Surrogate-model predictions

We ran estimated r2SCAN+rVV10 on Ca3WO6(10-1) grown on GaAs(110) and found that its work of separation W_sep is 1.23 J/m2.
We ran estimated r2SCAN+rVV10 on SrCl2(110) grown on SiGe(110) and found that its work of separation W_sep is 0.4 J/m2.
When Si(110) grown on K2Pt(110) is calculated with estimated r2SCAN+rVV10, the work of separation W_sep is 1.79 J/m2.
When MnPt(101) grown on CaMg2N2(0001) is calculated with estimated r2SCAN+rVV10 (remark: this method failed a lab check: work of separation), the work of separation W_sep is 1.59 J/m2.
When PdTe(0001) grown on NaBr(100) is calculated with estimated r2SCAN+rVV10 (remark: this method failed a lab check: work of separation), the work of separation W_sep is 0.3 J/m2.
When LaS(100) grown on Ti2O(0001) is calculated with estimated r2SCAN+rVV10, the work of separation W_sep is 2.02 J/m2.
When LaRh2(110) grown on ScNiBi(110) is calculated with estimated r2SCAN+rVV10 (remark: this method failed a lab check: work of separation), the work of separation W_sep is 2.47 J/m2.
We ran estimated r2SCAN+rVV10 on MoP(10-10) grown on Os(10-11) and found that its work of separation W_sep is 4.56 J/m2.
When ZrB2(0001) grown on CaZnF4(101) is calculated with estimated r2SCAN+rVV10 (remark: this method failed a lab check: work of separation), the work of separation W_sep is 2.64 J/m2.
When the TiN(001)/YAlO3(010) interface is calculated with estimated r2SCAN+rVV10 (remark: this method failed a lab check: a work of adhesion's change between two substrates), the work of separation W_sep is 2.02 J/m2.
When FeCo(110) grown on Co2FeAl(100) is calculated with estimated r2SCAN+rVV10, the work of separation W_sep is 4.41 J/m2.
We ran estimated r2SCAN+rVV10 on LiI(100) grown on KCl(100) and found that its work of separation W_sep is 0.34 J/m2.